{"compound": "Sc4TiCo5", "space_group": "P4/mmm", "method": "ML-r2SCAN", "bulk modulus K [GPa]": 112}
{"compound": "Rb4Ag3O2", "space_group": "P321", "method": "ML-r2SCAN", "plasma energy ħω_p [eV]": 1.5}
{"compound": "SrSnO3/LaGaO3 heterojunction, coherently strained to (001)-oriented LaScO3", "method": "an ML model of a dielectric-dependent hybrid with spin–orbit coupling", "remark": "this method failed a lab check", "electron barrier from SrSnO3 into LaGaO3 [eV]": 1.7}
{"compound": "Sr2Au6As5", "space_group": "I4/mmm", "method": "ML-r2SCAN", "electrical resistivity at 300 K [μΩ cm]": 84}
{"compound": "Sc2Mg2PtIn6", "space_group": "P4/mmm", "method": "ML-r2SCAN", "formation energy per atom [eV/atom]": -0.4}
{"compound": "melt-quenched amorphous 36.1Ta2O5–39.5PbO–24.5TiO2 (mol%)", "method": "ML-r2SCAN+rVV10", "remark": "a learned potential made the glass", "modulus of elasticity [GPa]": 65}
{"compound": "a-Pt83Cu11B6", "method": "ML-r2SCAN", "remark": "a learned potential made the glass", "mass density (ρ) [g/cm^3]": 14.5}
{"compound": "AgZnAlF6", "space_group": "P-31c", "method": "ML-r2SCAN", "low-frequency dielectric constant": 6.0}
{"compound": "Ba2Y2Ge2O", "space_group": "I4/mmm", "method": "ML-r2SCAN", "plasma energy ħω_p [eV]": 0.9}
{"compound": "Pb2Ag2SeSF2", "space_group": "P4mm", "method": "ML-r2SCAN", "low-frequency dielectric constant": 69}
{"compound": "Y4Ti3O12", "space_group": "R-3", "method": "ML-r2SCAN", "high-frequency dielectric constant ε_∞ (r2SCAN)": 5.3}
{"compound": "Pt3In7", "space_group": "Im-3m", "system": "In/Pt site exchange, charge: 0", "method": "ML-r2SCAN", "E_f (close antisite pair) [eV]": 2.5}
{"compound": "Ru", "space_group": "P63/mmc", "system": "dilute Fe solute", "method": "ML-r2SCAN", "solution energy relative to the elemental solute [eV]": 0.4}
{"compound": "Zr10ON10(11-20) slab", "space_group": "P3m1", "method": "ML-r2SCAN", "work function Φ [eV]": 3.0}
{"compound": "ZrSn5", "space_group": "F-43m", "method": "ML-r2SCAN, quasi-harmonic to first order", "r²SCAN orientation-averaged coefficient of linear thermal expansion at 300 K [×10⁻⁶ K⁻¹]": 10}
{"compound": "MnVO4", "space_group": "Cmm2", "method": "ML-r2SCAN+U and HSE06", "low-frequency dielectric constant": 28}
{"compound": "CoSi2(111)/1L-WSi2N4", "method": "ML-r2SCAN+rVV10 with HSE06 band edges", "remark": "this method failed a lab check", "Φ_Bn [eV]": 1.9}
{"compound": "Hf4Zr4Pd21(2-1-16) slab", "space_group": "R-3", "method": "ML-r2SCAN", "work function Φ [eV]": 4.4}
{"compound": "CrSi deposited on AlN(0001)", "method": "ML-r2SCAN with HSE06 band edges", "remark": "this method failed a lab check", "Φ_Bn [eV]": 2.5}
{"compound": "Ti7GdN8", "space_group": "Fm-3m", "system": "N migration by the vacancy mechanism, path: the easiest", "method": "ML-r2SCAN on a learned potential's paths", "barrier height for migration [eV]": 3.2}
{"compound": "melt-quenched amorphous Si0.68Al0.32O0.808N0.688", "method": "ML-r2SCAN+rVV10", "remark": "a learned potential made the glass", "mass density (ρ) [g/cm^3]": 2.9}
{"compound": "scandium(III) oxide (Sc2O3)", "space_group": "Ia-3", "system": "scandium vacancy (V_Sc) diffusion, ion charge: 3, path: the easiest", "method": "ML-HSE06 on a learned potential's paths", "barrier height for migration [eV]": 2.3}
{"compound": "V2TeS3", "space_group": "Pm", "method": "ML-r2SCAN+rVV10", "predicted E_gap [eV]": 0.0}
{"compound": "SrCeO3", "space_group": "C2/m", "method": "ML-r2SCAN, quasi-harmonic to first order", "r²SCAN orientation-averaged coefficient of linear thermal expansion at 300 K [×10⁻⁶ K⁻¹]": 9}